Machine-learning estimates, not calculations

| Compound | Method | Remark | Work of separation [J m⁻²] |
|---|---|---|---|
| lanthanum rhodate (001) on Si₃Ge (112) [diamond structure (110)] | ML-estimated r²SCAN+rVV10 | - | 3.37 |
| dinickel silicide (100) on sodium oxide (111) | ML-estimated r²SCAN+rVV10 | this method failed a lab check: work of separation | 1.7 |